# Output of a DFT surrogate for real and hypothetical materials (not simulated directly)

Calculations on F6Mo3O2 (space group P2/m, monoclinic) with ML-r2SCAN+U yield an elastic constant C33 of 91 GPa. Calculations on SnTeY2 (space group R-3m, rhombohedral) with ML-r2SCAN+rVV10 yield an elastic constant C33 of 95 GPa.